Within ML-r2SCAN, TaFe3Ir5(110) surface (Fd-3m) is found to have a work function of 4.70 eV.